A fitted model's guesses for possibly hypothetical materials (not simulated directly):

Crystal; Method; Remark; Conduction band offset (insulator relative to the semiconductor) [eV]
amorphous Ga0.7Si0.3O1.65–4H-SiC interface; ML-r²SCAN with hybrid band edges; "a learned potential made the glass; this method failed a lab check"; -0.16
amorphous Sc0.9Ta0.1O1.6–Si interface; ML-r²SCAN with hybrid band edges; "a learned potential made the glass; this method failed a lab check"; 1.43
amorphous Ca0.6Al0.4O1.2–AlGaAs2 interface; ML-r²SCAN with hybrid band edges; "a learned potential made the glass; this method failed a lab check"; 1.23
amorphous Si0.6Hf0.4O1.45N0.36–InAs interface; ML-r²SCAN with hybrid band edges; "a learned potential made the glass; this method failed a lab check"; 3.88
amorphous Hf0.9Si0.1O2 on SiGe3; ML-r²SCAN with hybrid band edges; "a learned potential made the glass; this method failed a lab check"; 2.47
amorphous Ge0.7Zr0.3O2 on monolayer WS2; ML-r²SCAN with hybrid band edges; "a learned potential made the glass; this method failed a lab check"; 0.75
amorphous Ti0.6B0.4O1.8–1L-WSe2 interface; ML-r²SCAN with hybrid band edges; "a learned potential made the glass; this method failed a lab check"; -0.04
amorphous Y2Zn2O5 on Si; ML-r²SCAN with hybrid band edges; "a learned potential made the glass; this method failed a lab check"; 0.51
amorphous Al0.7B0.3O0.91N0.39–4H-SiC interface; ML-r²SCAN with hybrid band edges; "a learned potential made the glass; this method failed a lab check"; 1.29
amorphous Nb0.7Al0.3O2.2 on GaAs; ML-r²SCAN with hybrid band edges; "a learned potential made the glass; this method failed a lab check"; 0.83
amorphous Sc2Sr2O5–GaN interface; ML-r²SCAN with hybrid band edges; "a learned potential made the glass; this method failed a lab check"; 1.65
amorphous Si0.4Hf0.6O2–1L-WS2 interface; ML-r²SCAN with hybrid band edges; "a learned potential made the glass; this method failed a lab check"; 2.03
amorphous Al0.5P0.5O1.45N0.36 on 4H-SiC; ML-r²SCAN with hybrid band edges; "a learned potential made the glass; this method failed a lab check"; 2.45
amorphous Be0.9Ti0.1O1.1–GaN interface; ML-r²SCAN with hybrid band edges; "a learned potential made the glass; this method failed a lab check"; 2.03
amorphous Ti0.8Ga0.2O1.9–GaAs interface; ML-r²SCAN with hybrid band edges; "a learned potential made the glass; this method failed a lab check"; 0.69
amorphous Ga2O3–SiGe interface; ML-r²SCAN with hybrid band edges; "a learned potential made the glass; this method failed a lab check"; -0.33
amorphous Hf0.3Si0.7O2–Si interface; ML-r²SCAN with hybrid band edges; "a learned potential made the glass; this method failed a lab check"; 2.44
amorphous Zr0.8Ta0.2O2.1–1L-MoSe2 interface; ML-r²SCAN with hybrid band edges; "a learned potential made the glass; this method failed a lab check"; 1.24
amorphous Tb0.7Y0.3O1.5–GaN interface; ML-r²SCAN with hybrid band edges; "a learned potential made the glass; this method failed a lab check; 4f levels left out"; 1.27
amorphous Ta0.7Hf0.3O2.35–Ge interface; ML-r²SCAN with hybrid band edges; "a learned potential made the glass; this method failed a lab check"; 1.87
amorphous Ba0.5Zn0.5O0.73N0.18–InGaAs2 interface; ML-r²SCAN with hybrid band edges; "a learned potential made the glass; this method failed a lab check"; 1.28
amorphous Nb0.9Hf0.1O2.45–SiGe interface; ML-r²SCAN with hybrid band edges; "a learned potential made the glass; this method failed a lab check"; 0.49
amorphous Ba0.8Ga0.2O0.8N0.2–GaN interface; ML-r²SCAN with hybrid band edges; "a learned potential made the glass; this method failed a lab check"; 0.29
amorphous Hf0.6P0.4O2.2–GaP interface; ML-r²SCAN with hybrid band edges; "a learned potential made the glass; this method failed a lab check"; 2.42